Calculated results with some random noise added

We ran approximate HSE06 on substitutional La on the Al site and Mg occupying one Al site side by side in α-Al2O3 (space group R-3c) and found that its energy of the 0/-1 transition above the valence band top is 1.84 eV.
When the S_O-Cu_i complex in m-HfO2 is calculated with approximate HSE06 (remark: a level of S_O–Cu_i may be missing), the location of ε(+1/-1) above the valence band edge is 4.46 eV.